tetragonal BiBa4Te2Br (I4/mmm, #139) / ML-r²SCAN+rVV10 / vibrational free energy (1000 K): -592 meV/atom
Y3MnFeS7 (P63) / ML-r²SCAN / vibrational free energy (1000 K): -351 meV/atom
GaPO3S (P1) / ML-r²SCAN+rVV10 / vibrational free energy (1000 K): -194 meV/atom
rhombohedral PdSrF6 (R-3, #148) / ML-r²SCAN+U / vibrational free energy (1000 K): -313 meV/atom
monoclinic Sc2Sr3TeO9 (P21, #4) / ML-r²SCAN / vibrational free energy (1000 K): -246 meV/atom
orthorhombic Fe2S3 (Pbcn, #60) / ML-r²SCAN+U / vibrational free energy (1000 K): -299 meV/atom
triclinic BiCa5NaP2Se (P1, #1) / ML-r²SCAN+rVV10 / vibrational free energy (1000 K): -405 meV/atom
orthorhombic Cd9Sr15SiO29 (Pbcm, #57) / ML-r²SCAN / vibrational free energy (1000 K): -302 meV/atom
hexagonal Ga21Hf3Cs6Te3S5 (P63mc, #186) / ML-r²SCAN+rVV10 / vibrational free energy (1000 K): -460 meV/atom
orthorhombic Nb2NiO6 (C2221, #20) / ML-r²SCAN / vibrational free energy (1000 K): -200 meV/atom
monoclinic NiCa6As2O12 (C2/m, #12) / ML-r²SCAN+U / vibrational free energy (1000 K): -215 meV/atom
CsK2CeF6 (R3) / ML-r²SCAN+U / vibrational free energy (1000 K): -411 meV/atom
tetragonal Ga2SbAs (P-4m2, #115) / ML-r²SCAN+rVV10 / vibrational free energy (1000 K): -411 meV/atom
rhombohedral Ir2ZnBa7O12 (R32, #155) / ML-r²SCAN / vibrational free energy (1000 K): -327 meV/atom
tetragonal CuSr2O4 (I4/mmm, #139) / ML-r²SCAN / vibrational free energy (1000 K): -273 meV/atom
MgYCuS3 (Pnma) / ML-r²SCAN / vibrational free energy (1000 K): -349 meV/atom